Surrogate-model predictions for known or invented materials (not first-principles results):

compound	symmetry	functional	permittivity at 633 nm (ε1)
Ba2Zn3Mg2	C2/m	ML-r²SCAN	-8.9
Ba9In4Ag3Pt3 intermetallic	P-1	ML-r²SCAN	-2.4
LaCu6Au6 intermetallic	I4/mcm	ML-r²SCAN	-10.0
Ag2AlSn3 intermetallic	P4/mmm	ML-r²SCAN	-26.1
palladium cobalt arsenide PdCo2As	R-3m	ML-r²SCAN	-2.6
strontium lanthanum ruthenium carbide Sr3La3Ru2C8	P2/c	ML-r²SCAN	5.9
Ba5Nb6Mo	Cmmm	ML-r²SCAN	-0.2
La4Zn2InSn	R-3m	ML-r²SCAN	-1.2
ScPt4Zn2 intermetallic	I4/mmm	ML-r²SCAN	2.8
Ti4Co4Pt3W intermetallic	P31c	ML-r²SCAN	10.0
LaPd2Al4Si	Pmm2	ML-r²SCAN	-0.1
LaYIrPtRh6	F-43m	ML-r²SCAN	-14.4
barium silver cobalt oxide BaAg3Co4O12	Im-3	ML-r²SCAN+U	4.7
tantalum chromium beryllium phosphide Ta3CrBe2P2	P3m1	ML-r²SCAN	5.8
Ti6MoCu intermetallic	I4/mmm	ML-r²SCAN	-2.2
S2SnTeSe	P2_1/m	ML-r²SCAN+rVV10	9.8
Ba4SnSbO	Cmcm	ML-r²SCAN	7.3
Hf4Al4Se7S	Imm2	ML-r²SCAN	7.7
Ca2YAg2 intermetallic	P4/mbm	ML-r²SCAN	-9.3
Mg2Cu4Zn3Ga	P-4m2	ML-r²SCAN	-20.7
Sc8RhAl3 intermetallic	P6_3mc	ML-r²SCAN	-1.7
MgV11SnPt3 intermetallic	Fm-3	ML-r²SCAN	-2.1
N4CaBi2As2	C2/m	ML-r²SCAN+rVV10	9.0
SrLa2Y5Al4Pt10	P4mm	ML-r²SCAN	-4.8